Neural-network predictions for real and hypothetical materials

Calculations on a (100) slab of monoclinic BaTeF (P21/c) (from the bulk band edges) with ML-DFT (r2SCAN) yield an ionization energy of 4.3 eV.
With ML-DFT (r2SCAN), we obtain for a (110) slab of cubic zinc sulfide (ZnS) (Fm-3m) (from the bulk band edges) an ionization energy of 5.8 eV.
Calculations on the (110) surface of Rb2S (Fm-3m) (from the bulk band edges) with ML-hybrid DFT (HSE06) yield an ionization energy of 4.0 eV.
Calculations on a (10-2) slab of triclinic C40H32N2O4 (P-1) (from the bulk band edges) with ML-hybrid DFT (HSE06) yield an ionization energy of 5.6 eV.
Calculations on a (20-1) slab of monoclinic C16H36Na2N4O5 (C2) (from the bulk band edges) with ML-r2SCAN+rVV10 yield an ionization energy of 4.9 eV.
With ML-hybrid DFT (HSE06), we obtain for a (14-50) slab of rhombohedral AgV(NO4)2 (R-3) (from the bulk band edges) an ionization energy of 8.6 eV.
Calculations on a (11-20) slab of trigonal MgHfTeO6 (P312) (from the bulk band edges) with ML-DFT (r2SCAN) yield an ionization energy of 8.0 eV.
Calculations on a (110) slab of monoclinic GaPO2S2 (C2) (from the bulk band edges) with ML-hybrid DFT (HSE06) yield an ionization energy of 7.9 eV.